crystal  symmetry  functional  result
V₉SbIrRu₂  F4̄3m  ML-r2SCAN  rms Fermi velocity 2.51 ×10⁵ m/s
Ba2GeB4IrSe9  P-1  ML-r2SCAN+rVV10  electron density of states mass 1.71 m_e